Rough figures, taken from calculations and perturbed at random.

Method: approximate DFT (r2SCAN); property: work of separation W_sep without relaxation; structure: a Pd/amorphous ZrO2 gate stack (remark: a learned potential made the glass); value: about 1.3 J m⁻².
Approximate r2SCAN+rVV10 ideal work of separation (unrelaxed) for monolayer GaTe on ZrSiS: 0.1 J m⁻².
With exchange and correlation described by approximate DFT (r2SCAN), the work of separation W_sep without relaxation for a largely disordered La3Os/amorphous HfSiO4 gate stack (remark: a learned potential made the glass) is 3.67 J m⁻².
Checked the approximate r2SCAN+rVV10 ideal work of separation (unrelaxed) for monolayer α-In2Se3 (octahedral In down) on Cu(110) and got about 1.6 J m⁻².
Q: What is the approximate r2SCAN+rVV10 ideal work of separation (unrelaxed) for the Ag(111)/1L-PbI2 contact? A: about 0.7 J m⁻².
The predicted ideal work of separation (unrelaxed) for monolayer SnS on Fe(110) (remark: the sheet didn't stay whole), using approximate r2SCAN+rVV10, is 3.51 J m⁻².
If approximate DFT (r2SCAN) is used for crystalline Ti3HfC4 on amorphous HfSiO4 with 7 O/nm² between them (remark: a learned potential made the glass), the resulting work of separation W_sep without relaxation is about 1.4 J m⁻².
According to approximate r2SCAN+rVV10, the ideal work of separation (unrelaxed) for the Nb(100)/1L-SnS2 contact (remark: the sheet didn't stay whole) equals about 9.61 J m⁻².
For the work of separation W_sep without relaxation of a Sn3Ir/amorphous SiO2 gate stack (remark: a learned potential made the glass), approximate DFT (r2SCAN) yields about 0.27 J m⁻².
The approximate DFT (r2SCAN) data give the work of separation W_sep without relaxation for a crystalline TaTiN2/amorphous HfSiO4 gate stack, with 2 interfacial O atoms per nm² (remark: a learned potential made the glass) as about 1.67 J m⁻².
Result for the Ni(100)/1L-GeS contact (remark: the sheet didn't stay whole), approximate r2SCAN+rVV10 level, ideal work of separation (unrelaxed): 4.01 J m⁻².
Property: ideal work of separation (unrelaxed); system: monolayer ZrSe2 on AuIn2(111); approximate r2SCAN+rVV10 value: 0.9 J m⁻².
When a largely disordered PtTi/amorphous Al2O3 gate stack, with 7 interfacial O atoms per nm² (remark: a learned potential made the glass) is treated with approximate DFT (r2SCAN), the work of separation W_sep without relaxation is 2.85 J m⁻².
